{"formula": "CsCaI3", "sg": "Cmcm, No. 63", "xc": "ML-r2SCAN+rVV10", "energy separation ΔE to the next valence band [eV]": 0.00}
{"formula": "(C8H14N2)Br2", "sg": "P-1", "xc": "ML-r2SCAN+rVV10", "energy separation ΔE to the next valence band [eV]": 0.03}
{"formula": "TiMo2S8", "sg": "C2/c, No. 15", "xc": "ML-DFT (r2SCAN)", "energy separation ΔE to the next valence band [eV]": 0.01}
{"formula": "Mg5TaN5", "sg": "Pbcm, No. 57", "xc": "ML-DFT (r2SCAN)", "energy separation ΔE to the next valence band [eV]": 0.00}
{"formula": "Fr4Cs4CuAgH2Cl4", "sg": "P-1", "xc": "ML-r2SCAN+rVV10", "energy separation ΔE to the next valence band [eV]": 0.96}
{"formula": "C2HO2F3", "sg": "P21/c, No. 14", "xc": "ML-r2SCAN+rVV10", "energy separation ΔE to the next valence band [eV]": 0.00}
{"formula": "TlSe2IO8", "sg": "C2/m, No. 12", "xc": "ML-DFT (r2SCAN)", "energy separation ΔE to the next valence band [eV]": 0.47}
{"formula": "Cs3Ca2CdF9", "sg": "P-3m1, No. 164", "xc": "ML-DFT (r2SCAN)", "energy separation ΔE to the next valence band [eV]": 0.00}